Surrogate-model predictions

Crystal & Space group & System & Theory & Remark & Result \\
\hline
cubic BN & - & As on B's site next to Mo on B's site & ML-estimated HSE06 & shallow levels aren't counted & ε(+1/0) above the valence band maximum 3.82 eV \\
rock-salt MgO & - & extra Fe atom between lattice sites directly beside substitutional N on the O site & ML-estimated HSE06 & shallow levels aren't counted & transition level above valence band (+1/0) 3.79 eV \\
SiGe, ordered as zinc blende (the real alloy is random) & - & complex of the Pt_Ge substitutional defect and interstitial H at nearest-neighbour separation & estimated HSE06 & shallow levels aren't counted & transition level above valence band (+1/0) 0.25 eV \\
crystalline InGaZnO4, with Ga and Zn ordered in rows & - & substitutional Sb on the In site paired with an empty O lattice site at nearest-neighbour distance & ML-HSE06 & shallow levels aren't counted & energy of the +4/+2 transition above the valence band top 1.62 eV \\
α-Al2O3 & - & S on the O sublattice as a nearest neighbour of the O vacancy & surrogate HSE06 & shallow levels aren't counted & (+2/+1) level measured from the valence band maximum 3.88 eV \\
monoclinic ZrO2 & - & interstitial Co atom with a single Ba atom replacing Zr as its nearest neighbour & surrogate HSE06 & shallow levels aren't counted & transition level above valence band (-1/-2) 4.33 eV \\
bulk 2H-WSe2 & - & substitutional Lu on the W site paired with one Ag atom in place of a host W atom at nearest-neighbour distance & estimated HSE06 & shallow levels aren't counted & 0/-1 thermodynamic level (from VBM) 0.53 eV \\
o-HfO2 & Pca21 & I on O's site next to a vacancy of Hf & estimated HSE06 & shallow levels aren't counted & transition level for +3/+1 relative to the VBM 1.46 eV \\
rhombohedral LaAlO3 & R-3c & W substituting for Al adjacent to the O monovacancy & ML-estimated HSE06 & shallow levels aren't counted & ε(+3/+2) referenced to the valence band edge 3.09 eV \\
diamond cubic Si & Fd-3m & nearest-neighbor pair of an extra, interstitial Cl atom and Ca on the Si site & surrogate HSE06 & shallow levels aren't counted & +1/0 thermodynamic level (from VBM) 0.53 eV \\
CuAu-I ordered InGaAs2 & P-4m2 & single P atom replacing Ga with Mn at an interstitial site as its nearest neighbour, an ordered alloy & ML-predicted HSE06 & shallow levels aren't counted & position of the +1/0 level above the VBM 0.57 eV \\
4H-SiC & - & first-neighbour pair formed by one Mg atom in place of a host C atom and a single Ca atom replacing Si & estimated HSE06 & shallow levels aren't counted & ε(-2/-3) referenced to the valence band edge 3.05 eV \\
anatase (TiO2) & - & one Cr atom in an interstitial position directly beside an extra K atom between lattice sites & surrogate HSE06 & shallow levels aren't counted & (+5/+4) level measured from the valence band maximum 1.48 eV \\
bixbyite In2O3 & - & Li on In's site next to S on O's site & ML-predicted HSE06 & shallow levels aren't counted & E(0/-2) − E_VBM 2.54 eV \\
diamond & - & C monovacancy next to a single Ge atom replacing C & ML-predicted HSE06 & shallow levels aren't counted & thermodynamic 0/-1 level above the valence band 1.85 eV \\
cubic Sc2O3 & - & empty O lattice site and Al occupying one Sc site on neighbouring sites & ML-estimated HSE06 & shallow levels aren't counted & thermodynamic charge transition level (-1/-2) from the valence band 5.53 eV \\
HfZrO4 & Pc & Sc on Zr's site next to Ti on Zr's site, an ordered alloy & ML-predicted HSE06 & shallow levels aren't counted & +1/0 thermodynamic level (from VBM) 0.61 eV \\
wurtzite GaN & - & one As atom in place of a host N atom directly beside the Na_Ga substitutional defect & estimated HSE06 & shallow levels aren't counted & transition level above valence band (+1/0) 0.89 eV \\
β-Ga2O3 & - & Sr-on-Ga substitution in the first coordination shell of one Fe atom in place of a host Ga atom & ML-predicted HSE06 & shallow levels aren't counted & transition level above valence band (0/-1) 1.33 eV \\
hafnon, HfSiO4 & - & Cl on O's site next to Nb on Hf's site & ML-estimated HSE06 & shallow levels aren't counted & 0/-2 charge-state transition energy above the VBM 6.22 eV \\
β-Si3N4 & - & Be_Si-Mg_Si pair & surrogate HSE06 & shallow levels aren't counted & transition level above valence band (0/-1) 0.86 eV \\
bulk 2H-MoS2 & - & 1NN complex of a single Cu atom replacing Mo with one P atom in place of a host S atom & ML-predicted HSE06 & shallow levels aren't counted & ε(-1/-2) referenced to the valence band edge 0.69 eV \\
α-quartz SiO2 & P3221 & P on O's site next to a vacancy of Si & ML-estimated HSE06 & shallow levels aren't counted & location of ε(0/-1) above the valence band edge 4.26 eV \\
zinc-blende GaP & F-43m & Mg_Ga-Nb_Ga pair & ML-predicted HSE06 & shallow levels aren't counted & +1/0 level relative to the VBM 0.89 eV \\